Surrogate-model predictions

formula & space group & case & functional & migration barrier [eV] \\
\hline
InP & F-43m & diffusing Lu interstitials carrying total charge +3, zinc-blende & ML-estimated r2SCAN & 1.67 \\